Q: What does ML-r²SCAN+rVV10 give for C17H13NOS2 (space group P-1)?
A: The bulk modulus is 12.1 GPa.

Q: What does ML-r²SCAN give for orthorhombic Ba(ClO₃)₂ (space group Fdd2)?
A: The bulk modulus is 29.3 GPa.

Q: What does ML-GGA-PBEsol give for tetragonal Zr₂Co₂Pb (space group P4/mbm)?
A: The bulk modulus is 144 GPa.

Task: estimate the ML-r²SCAN result for tetragonal SrMn₂Co₂Al₂Ge₂ (space group P4mm).
Answer: bulk modulus 77 GPa

Q: What does ML-r²SCAN+rVV10 give for monoclinic Cr₂HfGe (space group P2₁)?
A: The bulk modulus is 112 GPa.

Q: What does ML-r²SCAN give for triclinic BAl(CO₃)₂ (space group P1)?
A: The bulk modulus is 61 GPa.

Task: estimate the ML-r²SCAN result for Rh2Ir3 (space group I4/mmm).
Answer: bulk modulus 343 GPa

Q: What does ML-r²SCAN give for orthorhombic CaSn₈O₁₄ (space group Pbam)?
A: The bulk modulus is 85 GPa.